However they are worded, all statements below give machine-learned estimates of the named method's results, not calculations or measurements. Some random noise has been added.

The surrogate r2SCAN functional places the segregation energy (best interface site versus semiconductor bulk, negative values favour pile-up) for one W atom in an interstitial position at the buried interface of Nb3Au2-covered SiGe(110) (remark: an idealized interface) at -3.5 eV.
We report the surrogate HSE06 pair binding energy (energy of the isolated neutral defects minus that of the neutral pair) for a complex of substitutional Te on the Ge site and Ga occupying one Ge site at nearest-neighbour separation in germanium as 1.8 eV.
Next is the Fe_Mo substitutional defect adjacent to P at a site normally held by Mo in bulk 2H-MoS2, where surrogate HSE06 puts the pair binding energy (energy of the isolated neutral defects minus that of the neutral pair) at 0.6 eV.
What does surrogate HSE06 give for the total vacancy-dopant binding energy of the vacancy-dopant cluster B2V in germanium (remark: all defects neutral)? 0.3 eV.
Question: For an extra H atom between lattice sites at the interface between Ir and SiGe(110) (remark: an idealized interface), what is the segregation energy (energy change on moving the dopant from inside the semiconductor to its most stable interface site) in surrogate r2SCAN? Answer: about -0.9 eV.
Entry for the In-on-Si substitution at the plane of contact between Ga and Si(001) (remark: an idealized interface): surrogate r2SCAN bulk-to-interface segregation energy = about -1.5 eV.
If you need the neutral-pair binding energy for a complex of the C_i defect and an interstitial Cl atom at nearest-neighbour separation in 4H-SiC, surrogate HSE06 gives about 1.2 eV.
For the Ta5Si3 (relaxed from COD 1528331)/Ge(001) interface with an extra Fe atom between lattice sites (remark: an idealized interface), the dopant segregation energy expected from surrogate r2SCAN is -3.96 eV.
For reference, the surrogate r2SCAN dopant segregation energy for interstitial vanadium at the buried interface of RuO2-covered Ge(001) (remark: an idealized interface) is about -6.1 eV.
If you need the binding energy (energy released when two neutral defects form a neutral pair) for substitutional C on the W site directly beside substitutional Ga on the W site in monolayer WSe2, surrogate HSE06 gives about 1.85 eV.
